wolframite-type WMnO4 / ML-r2SCAN+U / hole effective mass 5 m_e
RbKFr3I2Br3 (Amm2) / ML-r2SCAN+rVV10 / hole effective mass 4 m_e
C8H6BrN3O2S4 (P-1) / ML-r2SCAN+rVV10 / hole effective mass 6 m_e
KRb2Cs3H6 (C2/m) / ML-r2SCAN+rVV10 / hole effective mass 0.9 m_e